{"formula": "glassy aluminum silicon calcium oxynitride (Si/(Al+Si+Ca) = 0.38, Ca/(Al+Si+Ca) = 0.08, N/(N+O) = 0.24)", "xc": "ML-r2SCAN+rVV10", "remark": "a learned potential made the glass", "formation energy [eV/atom]": -2.64}
{"formula": "amorphous Fe93B7", "xc": "ML-r²SCAN", "remark": "a learned potential made the glass", "formation energy [eV/atom]": 0.10}